Estimates, from a fitted model

# ML-estimated band gap [electron volts]; ML-estimated melting point [kelvin]; ML-estimated thermal conductivity [W/(m K)]; ML-estimated enthalpy of formation from the elements [eV/atom]; ML-estimated bulk modulus [GPa]
TiSe0.1S1.9 = 0.59 1400 3.87 -1.43 47
BeHg3S4 = 1.53 1200 0.92 -0.44 66
Cs2AgBi0.22Sb0.78Br6 = 2.14 800 0.355 -1.23 23
RbSbCl2O8 = 5.38 560 1.19 -0.59 17
In5I9 = 2.48 550 0.62 -0.54 12
Er(InTe2)3 = 0.78 1100 0.63 -0.69 28
CeZn3As3 = 0.33 1400 2.46 -0.66 67
VBi(SO4)2 = 2.27 970 1.66 -1.65 43
Bi0.8Ga1.2S3 = 1.88 1100 1.17 -0.66 33
Ba0.1Sr1.9PN3 = 3.39 1800 2.60 -1.22 100
P2H5C9SeBrO = 2.23 570 2.49 0.02 10
CsTm7S11 = 2.13 2000 1.60 -2.30 62
LiTa3(YO3)4 = 2.36 2100 2.13 -3.41 160
KCaB5O9 = 4.85 1200 3.23 -2.78 43
Na2SrCl4O12 (P4/nbm) = 7.37 590 1.42 -0.80 27
KCrBrO3 = 2.04 670 1.47 -1.75 18